Estimates for ideal, clean interfaces

film of In(101) on YPt<sub>3</sub>(110)
functional: estimated r2SCAN+rVV10
W<sub>sep</sub>: 3.42 J/m2

film of Al(100) on Cu<sub>3</sub>NbS<sub>4</sub>(100)
functional: estimated r2SCAN+rVV10
remark: this method failed a lab check: work of separation
W<sub>sep</sub>: 1 J/m2

film of Pd<sub>7</sub>Se<sub>2</sub>(10-1) on TiSb<sub>2</sub>(101)
functional: estimated r2SCAN+rVV10
W<sub>sep</sub>: 2.6 J/m2

Im-3m Na(111) on P63/mmc Mg(10-11)
functional: estimated r2SCAN+rVV10
W<sub>sep</sub>: 0.73 J/m2

Fm-3m YB12(110) on Pm-3m ThTe(110)
functional: estimated r2SCAN+rVV10
W<sub>sep</sub>: 3.1 J/m2

film of TbZn(110) on AuZn(111)
functional: estimated r2SCAN+rVV10
W<sub>sep</sub>: 2.71 J/m2

P-31m CdAs2O6(10-10) on Pca21 ZrO2(100)
functional: estimated r2SCAN+rVV10
W<sub>sep</sub>: 2.63 J/m2

film of TiSi<sub>2</sub>(010) [Cmcm] on PdAs<sub>2</sub>(110)
functional: estimated r2SCAN+rVV10
W<sub>sep</sub>: 2.35 J/m2

film of VTc(100) on GaSb(110)
functional: estimated r2SCAN+rVV10
remark: this method failed a lab check: work of separation
W<sub>sep</sub>: 3.01 J/m2

Pnma Sb2S3(100) on I-42m Cu2ZnGeS4(001)
functional: estimated r2SCAN+rVV10
W<sub>sep</sub>: 0.34 J/m2

Im-3m V(110) on I4/mmm OsAl2(110)
functional: estimated r2SCAN+rVV10
remark: this method failed a lab check: work of separation
W<sub>sep</sub>: 4.67 J/m2

P63/mmc Re(0001) on P4/nmm CaHCl(001)
functional: estimated r2SCAN+rVV10
remark: this method failed a lab check: work of separation
W<sub>sep</sub>: 0.35 J/m2

I4/mcm Ta2B(101) on C2/m CoGe(100)
functional: estimated r2SCAN+rVV10
W<sub>sep</sub>: 4.36 J/m2

Ti<sub>5</sub>Si<sub>3</sub>(10−10) (Mn5Si3 type)/Pd(001) interface
functional: estimated r2SCAN+rVV10
remark: this method has passed no lab check, and failed one on pairs that react
W<sub>sep</sub>: 4.78 J/m2

film of KCl(110) on YCrO<sub>3</sub>(001)
functional: estimated r2SCAN+rVV10
W<sub>sep</sub>: 0.65 J/m2

film of fcc Co(110) on Nb<sub>2</sub>GaC(0001)
functional: estimated r2SCAN+rVV10
W<sub>sep</sub>: 4.72 J/m2

film of Ti<sub>3</sub>B<sub>4</sub>(001) on InTaO<sub>4</sub>(010)
functional: estimated r2SCAN+rVV10
remark: this method failed a lab check: work of separation
W<sub>sep</sub>: 2.83 J/m2

Ni(001) on BaO(110) (rock salt structure)
functional: estimated r2SCAN+rVV10
remark: this method failed a lab check: a work of adhesion's change between two substrates
W<sub>sep</sub>: 1.44 J/m2

film of ErMg(100) on Ir<sub>2</sub>Si(001)
functional: estimated r2SCAN+rVV10
W<sub>sep</sub>: 4.18 J/m2

Fe(110) on LiAlO2(100) (γ-LiAlO2 structure)
functional: estimated r2SCAN+rVV10
remark: this method failed a lab check: a work of adhesion's change between two substrates
W<sub>sep</sub>: 0.94 J/m2

film of Ni<sub>3</sub>Se<sub>2</sub>(01-12) on B<sub>6</sub>As(01-12)
functional: estimated r2SCAN+rVV10
remark: this method failed a lab check: work of separation
W<sub>sep</sub>: 1.69 J/m2

film of ScS(100) on ZrGeTe<sub>4</sub>(010)
functional: estimated r2SCAN+rVV10
remark: this method failed a lab check: work of separation
W<sub>sep</sub>: 0.55 J/m2

film of Cu<sub>2</sub>SnTe<sub>3</sub>(101) on PdCoO<sub>2</sub>(01-12)
functional: estimated r2SCAN+rVV10
W<sub>sep</sub>: 1.04 J/m2

film of BaZnOS(110) on InGaSb<sub>2</sub>(100) [zincblende (110)]
functional: estimated r2SCAN+rVV10
W<sub>sep</sub>: 0.88 J/m2